Estimated by a model fitted to DFT

{"formula": "Pm-3m PbTiO3(100) on I-42m Cu2CdSiTe4(001)", "xc": "ML-predicted r2SCAN+rVV10", "W_sep [J/m^2]": 0.63}
{"formula": "cubic Nb3Pt (110)/monoclinic ScTaO4 (110)", "xc": "ML-predicted r2SCAN+rVV10", "remark": "this method failed a lab check: work of separation", "W_sep [J/m^2]": 2.65}
{"formula": "I41/amd Sn(110) on Fm-3m LiH(100)", "xc": "ML-predicted r2SCAN+rVV10", "remark": "this method failed a lab check: work of separation", "W_sep [J/m^2]": 0.36}
{"formula": "Sc (0001) on SrF2 (110)", "xc": "ML-predicted r2SCAN+rVV10", "remark": "this method failed a lab check: a work of adhesion's change between two substrates", "W_sep [J/m^2]": 0.84}
{"formula": "monoclinic Pd7Se2 (10-1)/tetragonal Sr4P2O (001)", "xc": "ML-predicted r2SCAN+rVV10", "remark": "this method failed a lab check: work of separation", "W_sep [J/m^2]": 1.87}
{"formula": "cubic ZnTe (110)/cubic LiI (110)", "xc": "ML-predicted r2SCAN+rVV10", "W_sep [J/m^2]": 0.53}
{"formula": "orthorhombic Ag3Sn (100)/trigonal PtS2 (0001)", "xc": "ML-predicted r2SCAN+rVV10", "remark": "this method failed a lab check: work of separation", "W_sep [J/m^2]": 0.77}
{"formula": "cubic HfB12 (110)/rhombohedral IrF3 (01-12)", "xc": "ML-predicted r2SCAN+rVV10", "remark": "this method failed a lab check: work of separation", "W_sep [J/m^2]": 2.61}
{"formula": "Pm-3m Ti3InN(111) on P63/mmc Zr2InN(0001)", "xc": "ML-predicted r2SCAN+rVV10", "W_sep [J/m^2]": 4.25}
{"formula": "hexagonal Mg (0001)/tetragonal ScVO4 (101)", "xc": "ML-predicted r2SCAN+rVV10", "remark": "this method failed a lab check: work of separation", "W_sep [J/m^2]": 1.1}
{"formula": "cubic CuAu3 (100)/hexagonal Tc (10-10)", "xc": "ML-predicted r2SCAN+rVV10", "W_sep [J/m^2]": 3.94}
{"formula": "cubic CuAu3 (110)/orthorhombic Sc2Se3 (001)", "xc": "ML-predicted r2SCAN+rVV10", "remark": "this method failed a lab check: work of separation", "W_sep [J/m^2]": 1.22}
{"formula": "tetragonal Zr3Te (110)/hexagonal ZrB2 (0001)", "xc": "ML-predicted r2SCAN+rVV10", "W_sep [J/m^2]": 7.56}
{"formula": "Fm-3m Pt(100) on Fm-3m Li2O(111)", "xc": "ML-predicted r2SCAN+rVV10", "remark": "this method failed a lab check: work of separation", "W_sep [J/m^2]": 1.13}
{"formula": "cubic BaSe (100)/tetragonal Ca4Sb2O (001)", "xc": "ML-predicted r2SCAN+rVV10", "W_sep [J/m^2]": 0.99}
{"formula": "P21/c Co2Al9(101) on P-3m1 Hf2N2S(0001)", "xc": "ML-predicted r2SCAN+rVV10", "remark": "this method failed a lab check: work of separation", "W_sep [J/m^2]": 2.03}